Machine-learning estimates, not calculations

- monoclinic ZrO2 in P21/c, single Ti atom replacing Zr as a nearest neighbour of In at a site normally held by Zr: surrogate HSE06 (remark: shallow levels aren't counted) E_C − ε(+1/0) 4.72 eV
- cubic BN, C_B-Ni_i pair: ML-HSE06 (remark: shallow levels aren't counted) E_C − ε(0/-1) 1.34 eV